compound, symmetry, functional, electronic part of the relative permittivity (ε_el)
CsHoSiS4, P2_12_12_1, ML-r2SCAN and r2SCAN+rVV10, 4.28